Predictions of a model fitted to DFT for possibly hypothetical materials:

[ML-r2SCAN+rVV10] AlGa8Sb in R3m, (10-14) surface: surface energy = 0.77 J/m2
[ML-DFT (r2SCAN)] GdCoSi in P4/nmm: phonon-limited resistivity at 300 K = 35.9 μΩ cm
[an ML model of a dielectric-dependent hybrid + SOC] PbGe0.75Zr0.25O3–SrSn0.5Hf0.5O3 heterointerface, pseudomorphic on SrTiO3(001) (remark: this method failed a lab check): hole barrier from the first layer into the second = 1.38 eV
[ML-DFT (r2SCAN)] CuRhO2 in R-3m, rhombohedral, neutral oxygen monovacancy (V_O), O-rich: formation energy = 3.24 eV
[ML-DFT (r2SCAN)] AcCoAsH in P3m1, trigonal: mean electron effective mass = 0.70 m_e
[ML-DFT (r2SCAN)] TaNbB2 in Pmc21: shear modulus = 219 GPa
[ML-DFT (r2SCAN)] Zn2P4O12·8H2O in P-1: formation energy = -1.58 eV/atom
[ML-r2SCAN+rVV10] amorphous germanium-tellurium-selenium (37 at.% Ge, 29 at.% Te and 34 at.% Se) (remark: a learned potential made the glass): formation energy = -0.07 eV/atom
[ML-DFT (r2SCAN)] LiSr2ReN4 in P2_1/m, monoclinic: mean linear thermal expansion at 300 K = 13.6 ppm/K
[ML-DFT (r2SCAN)] FeBe4Si in F-43m, cubic: electronic permittivity = 28.2
[ML-r2SCAN+rVV10 with HSE06 band edges] interface between Zr(0001) and YVO4(100) (zircon structure): electron barrier = 0.32 eV
[ML-DFT (r2SCAN)] Sr2Zn2Bi3 in C2/m, monoclinic: shear modulus = 20.6 GPa
[ML-r2SCAN+U+rVV10] BiC4H4S4·4H2O in P-1: bulk modulus = 17.3 GPa
[ML-DFT (r2SCAN)] K4Nb8Cu8O29 in R3m, rhombohedral: shear modulus = 80 GPa
[ML-r2SCAN+rVV10 with HSE06 band edges] cubic YPt3(110) contact to cubic AlP(111)A (remark: this method failed a lab check): electron barrier = 0.88 eV
[ML-r2SCAN+rVV10] Rb12TaNb3Po8S8 in Pmc2_1, orthorhombic: estimated band gap = 1.21 eV
[ML-DFT (r2SCAN)] CaGa2GeAs4 in I-4, (101) surface: surface energy = 0.49 J/m2
[ML-r2SCAN with HSE06 band edges] Ta5B6 on SiGe(001) (remark: this method failed a lab check): electron barrier = 0.71 eV
[ML-r2SCAN+rVV10 with HSE06 band edges] CsCl-type SmRh(100) contact to trigonal CuScS2(11-20) (remark: this method failed a lab check; 4f levels left out): electron barrier = 0.63 eV
[ML-HSE06 on a learned potential's paths] C9H6O7Sr in P-1, triclinic, oxygen vacancy hopping, ion charge: -2, path: the easiest: migration barrier = 0.99 eV
[ML-HSE06 + SOC] Ga0.5In0.5As–Al0.75In0.25As heterointerface, pseudomorphic on AlSb(110) (remark: this method failed a lab check): electron barrier from the first layer into the second = 0.79 eV
[ML-r2SCAN+rVV10] Mn(HTeO3)2·2H2O in P2_1/c, monoclinic: shear modulus = 18.6 GPa
[ML-DFT (r2SCAN)] largely disordered La3Pb on amorphous HfO2 (remark: a learned potential made the glass): unrelaxed work of separation = 3.37 J/m²
[ML-DFT (r2SCAN)] CeY3Ni3B9C in Cmcm: bulk modulus = 181 GPa